Machine-learning estimates, not calculations

Pnnm CrB4(101) on P4/nmm CaHCl(001) | ML-predicted r2SCAN+rVV10 (remark: this method failed a lab check: work of separation) | W_sep 0.61 J/m^2
PtIn₂(111)/cubic TaN(100) | ML-predicted r2SCAN+rVV10 | W_sep 1.38 J/m^2
FeCo(110)/tetragonal YSi₂(103) | ML-predicted r2SCAN+rVV10 | W_sep 3.23 J/m^2
Pt₂Si₃(101̄0)/YbIn(100) | ML-predicted r2SCAN+rVV10 | W_sep 2.52 J/m^2
I4/mcm Nb5Si3(101) on P-3m1 HfS2(0001) | ML-predicted r2SCAN+rVV10 (remark: this method failed a lab check: work of separation) | W_sep 1.62 J/m^2
ZrSiS(001)/ferroelectric orthorhombic HfO₂(100) | ML-predicted r2SCAN+rVV10 (remark: this method failed a lab check: work of separation) | W_sep 1.69 J/m^2
SrTiO₃(100)/SrNiF₆(112̄0) | ML-predicted r2SCAN+rVV10 | W_sep 1.29 J/m^2
Pt₂Ge(101̄0)/Ni₃C(011̄2) | ML-predicted r2SCAN+rVV10 | W_sep 3.84 J/m^2
ZrS₂(0001)/RbAlF₄(100) | ML-predicted r2SCAN+rVV10 | W_sep 0.21 J/m^2
CuAlSe₂(101)/MnO₂(110) | ML-predicted r2SCAN+rVV10 | W_sep 1.46 J/m^2
Ta₃Al₂C(100)/Hf₃Si₂(100) | ML-predicted r2SCAN+rVV10 | W_sep 5.12 J/m^2
Cu₆Sn₅(001)/FeS₂(100) | ML-predicted r2SCAN+rVV10 (remark: this method failed a lab check: work of separation) | W_sep 1.09 J/m^2
Au(100)/TbAs(100) | ML-predicted r2SCAN+rVV10 | W_sep 1.74 J/m^2
LaH₂(111)/Mg₂Si(111) | ML-predicted r2SCAN+rVV10 (remark: this method failed a lab check: work of separation) | W_sep 0.96 J/m^2
K(110)/IrO₂(101) interface | ML-predicted r2SCAN+rVV10 (remark: this method has passed no lab check, and failed one on pairs that react) | W_sep 1.54 J/m^2
Bi₄Se₃(0001)/TiRe(111) | ML-predicted r2SCAN+rVV10 | W_sep 2.75 J/m^2
Rh(111)/LiTaO₃(112̄0) interface | ML-predicted r2SCAN+rVV10 (remark: this method failed a lab check: a work of adhesion's change between two substrates) | W_sep 1.34 J/m^2
Y₅Ge₃(101̄0)/TaB₂(101̄1) | ML-predicted r2SCAN+rVV10 | W_sep 3.02 J/m^2
Cmcm Pd3S(111) on P63/mmc Hf(0001) | ML-predicted r2SCAN+rVV10 | W_sep 4.44 J/m^2
Nb(110)/Si-terminated RuSi(111) interface | ML-predicted r2SCAN+rVV10 (remark: this method has passed no lab check, and failed one on pairs that react) | W_sep 4.05 J/m^2
FeNi₃(100)/Mo₃Te₄(101̄1) | ML-predicted r2SCAN+rVV10 | W_sep 2.08 J/m^2
I4/m Nb5Te4(110) on I4/mcm W5Si3(101) | ML-predicted r2SCAN+rVV10 | W_sep 1.85 J/m^2
ZrRh₃(111)/ZnPtF₆(011̄2) | ML-predicted r2SCAN+rVV10 (remark: this method failed a lab check: work of separation) | W_sep 1.55 J/m^2
AuSn(101̄0)/LiI(111) | ML-predicted r2SCAN+rVV10 (remark: this method failed a lab check: work of separation) | W_sep 0.37 J/m^2